Learned estimates of DFT results for real and hypothetical materials.

Bi3SbO7 [P-1], W on Sb's site
functional: ML-DD-RSH-CAM
remark: further charges may be stable
(0/-1) charge transition level above the VBM: 3.60 eV

ZnxCd1−xS (x = 0.9375)/GaAs on GaAs(110)
functional: ML-HSE06 + spin-orbit coupling
remark: this method failed a lab check
barrier height for holes going from Zn0.9375Cd0.0625S to GaAs: -1.43 eV

CaIn4O7 [Pmn2_1]
functional: ML-r²SCAN
electronic dielectric permittivity εel (r2SCAN meta-GGA): 3.97

largely disordered AlBa–amorphous Al2O3 interface, interfacial oxygen 7 nm⁻²
functional: ML-r²SCAN
remark: a learned potential made the glass; this method failed a lab check
metal gate effective work function: 3.08 eV